Estimated by a model fitted to DFT

With ML-estimated HSE06, we obtain for C on O's site next to a vacancy of O in B1 MgO a E_B (neutral) of 1.41 eV. Calculations on the Zn_Si-Na_i complex in diamond cubic Si in Fd-3m with estimated HSE06 yield a neutral binding energy of 1.58 eV. With surrogate HSE06, we obtain for the Mn_Zr-Y_Zr pair in Hf0.5Zr0.5O2 in hafnia's polar orthorhombic form, with Hf and Zr in alternate (001) planes a binding energy (positive if they attract) (Fermi level at the conduction band's bottom) of -0.44 eV. With estimated HSE06, we obtain for B on C's site next to a vacancy of C in cubic diamond (C) an association energy for B_C(-1) + v_C(0) → B_C–v_C(-1) of 2.33 eV. With estimated HSE06, we obtain for Mo on In's site next to Y on In's site in bixbyite In2O3 a pair binding energy (Mo_In(+1) + Y_In(0) → Mo_In–Y_In(+1)) of 0.05 eV. Calculations on Be at a Ga site next to C replacing a Ga atom in zinc-blende GaAs with surrogate HSE06 yield a fixed-charge binding energy for Be_Ga(-1) + C_Ga(+1) → Be_Ga–C_Ga(0) of 0.25 eV. With ML-HSE06, we obtain for substitutional Ge on the Zr site as a nearest neighbour of Cl at an interstitial site in monoclinic ZrO2 in P21/c a pair binding energy at total charge +2 of 0.66 eV. With ML-HSE06, we obtain for a complex of Zn replacing a Ga atom and Zr on the Ga site in wurtzite GaN in P63mc a binding energy (positive if they attract) (Zn_Ga(-1) + Zr_Ga(+1) → Zn_Ga–Zr_Ga(0)) of 0.57 eV.